Neural-network predictions for possibly hypothetical materials:

Within ML-r2SCAN with HSE06's shift, amorphous Mg0.71Ti0.29OxNy (N/(N+O) = 0.76) (remark: a learned potential made the glass; this method failed a lab check) is found to have a predicted optical band gap (Tauc) of 3.12 eV. Within ML-r2SCAN with hybrid band edges, amorphous N2Zr2O9 on GaN (remark: a learned potential made the glass; this method failed a lab check) is found to have a conduction-band offset ΔE_c (N2Zr2O9 relative to GaN) of 1.58 eV. monolayer ZrS3 on Zn(10-10) was studied in ML-r2SCAN+rVV10, where its unrelaxed work of separation W_sep equals 0.38 J/m². Within ML-r2SCAN, a film of Si3Hf on a-SiO2 (remark: a learned potential made the glass) is found to have an unrelaxed work of separation of 0.67 J/m². amorphous Bi0.45La0.39Ca0.16OxNy (N/(N+O) = 0.17) was studied in ML-r2SCAN (remark: a learned potential made the glass), where its dielectric constant κ (static) equals 22.2. the amorphous SiO2/HfO2 interface modified by an oxide layer of 75 at.% V and 25 at.% Na on a cation basis was studied in ML-r2SCAN (remark: a learned potential made the glass; this method failed a lab check; the HfO2 is largely crystalline), where its threshold voltage shift equals -0.726 V. Within ML-r2SCAN, MgBe9Tl3Co2Pt2 (No. 189) is found to have a shear modulus of 39.0 GPa. V8Ga8C15 (No. 162) was studied in ML-r2SCAN, where its shear modulus equals 136 GPa. Within ML-HSE06+SOC, In0.1875Al0.25Ga0.5625As/In0.1875Al0.0625Ga0.75As0.25P0.75 grown on Si0.25Ge0.75(001) (remark: this method failed a lab check) is found to have a valence band offset ΔE_v (positive if lower in In0.1875Al0.0625Ga0.75As0.25P0.75) of 0.30 eV. Within ML-r2SCAN, YAu3Al7 (R-3c) is found to have an ω_p of 3.51 eV. One molybdenum and one selenium atom with their lattice sites swapped in ordered MoSe0.5S1.5 (No. 187) (charge: 0) was studied in ML-r2SCAN+rVV10, where its site-exchange energy for two neighboring atoms equals 7.23 eV. Within ML-r2SCAN+rVV10, amorphous Ga0.38Sc0.34Zr0.14Al0.14O1.57 (remark: a learned potential made the glass) is found to have a formation energy of -3.03 eV per atom.